At the ML-r²SCAN level, tetragonal Ti5WSi2 (I4/mmm, #139) shows an interband part of Im ε(ω) at a photon energy of 0.75 eV of 45.3.
At the ML-r²SCAN level, Sc3BeAl2 (Cm) shows an interband part of Im ε(ω) at a photon energy of 0.75 eV of 34.1.
At the ML-r²SCAN level, CuAu7 (I4/mmm) shows an interband part of Im ε(ω) at a photon energy of 0.75 eV of 10.0.
According to ML-r²SCAN, rhombohedral Pt2In2Mo3 (R-3m, #166) has an interband part of Im ε(ω) at a photon energy of 0.75 eV of 45.3.
At the ML-r²SCAN level, CuMn2S4 (Fd-3m) shows an interband part of Im ε(ω) at a photon energy of 0.75 eV of 17.6.
According to ML-r²SCAN, orthorhombic Hg14InSi (Cmmm, #65) has an interband part of Im ε(ω) at a photon energy of 0.75 eV of 50.5.
At the ML-r²SCAN level, orthorhombic Sr3Pt3Co (Cmcm, #63) shows an interband part of Im ε(ω) at a photon energy of 0.75 eV of 33.7.
According to ML-r²SCAN, monoclinic BiAu2Ga4 (C2/m, #12) has an interband part of Im ε(ω) at a photon energy of 0.75 eV of 67.
At the ML-r²SCAN level, trigonal TiNi5Sn4Pt5 (P3, #143) shows an interband part of Im ε(ω) at a photon energy of 0.75 eV of 46.6.
According to ML-r²SCAN, orthorhombic CaPd6Ag6 (Immm, #71) has an interband part of Im ε(ω) at a photon energy of 0.75 eV of 39.5.
At the ML-r²SCAN level, Mn3Rh (I4/mmm) shows an interband part of Im ε(ω) at a photon energy of 0.75 eV of 30.0.
At the ML-r²SCAN level, rhombohedral AlPtZnGa (R-3m, #166) shows an interband part of Im ε(ω) at a photon energy of 0.75 eV of 30.2.
According to ML-r2SCAN+rVV10, tetragonal Al2InGe4Bi (I-42d, #122) has an interband part of Im ε(ω) at a photon energy of 0.75 eV of 15.1.
At the ML-r²SCAN level, orthorhombic Fe3Pd2O5 (Immm, #71) shows an interband part of Im ε(ω) at a photon energy of 0.75 eV of 7.4.
At the ML-r²SCAN level, orthorhombic Mg6Ag5Al (Cmmm, #65) shows an interband part of Im ε(ω) at a photon energy of 0.75 eV of 34.6.
At the ML-r²SCAN level, tetragonal Mn3Al (P4/mmm, #123) shows an interband part of Im ε(ω) at a photon energy of 0.75 eV of 36.2.
At the ML-r²SCAN level, W2Te3 (C2/m) shows an interband part of Im ε(ω) at a photon energy of 0.75 eV of 15.3.
According to ML-r²SCAN, ScNiPdPt (I4mm) has an interband part of Im ε(ω) at a photon energy of 0.75 eV of 31.8.
At the ML-r²SCAN level, hexagonal LaCuIn (P-62m, #189) shows an interband part of Im ε(ω) at a photon energy of 0.75 eV of 42.8.
According to ML-r²SCAN, tetragonal Mo4Al3 (I4/mmm, #139) has an interband part of Im ε(ω) at a photon energy of 0.75 eV of 20.3.
At the ML-r²SCAN level, Sr3Sc6Al5O11 (P-3m1) shows an interband part of Im ε(ω) at a photon energy of 0.75 eV of 10.7.
According to ML-r²SCAN, monoclinic La5Zn2Ga5 (C2/m, #12) has an interband part of Im ε(ω) at a photon energy of 0.75 eV of 44.4.
At the ML-r²SCAN level, tetragonal BaYGa2 (P4/mmm, #123) shows an interband part of Im ε(ω) at a photon energy of 0.75 eV of 20.9.
According to ML-r²SCAN, orthorhombic Sr6IrCu5 (Immm, #71) has an interband part of Im ε(ω) at a photon energy of 0.75 eV of 21.2.